Estimates, from a fitted model

ML-estimated lattice thermal conductivity [W m⁻¹ K⁻¹]:
TbTeTm = 3.79
Ba5HoSc6InTe17 = 0.96
CuZnP = 2.14
Pb0.94Sn0.06S (Pnma, #62) = 1.00
ZrSi3Ni (I4mm) = 10.2
AgCdInSe3 = 0.83
NaYSe2 (R-3m) = 3.15
Cs2SnHgTe4 = 0.314
Ge1.928Sb1.82Te4.5936W0.0464Pb0.613 = 0.56
C4F2O3 = 2.72
Cu0.65Ag0.35InTe2 (I-42d, #122) = 2.05
Eu2MgSb2 = 0.88
C2K2Se7 = 0.75
MnSiTa = 12.3
Cu2P2Ni = 2.30
Co2GeTe4Zn = 2.85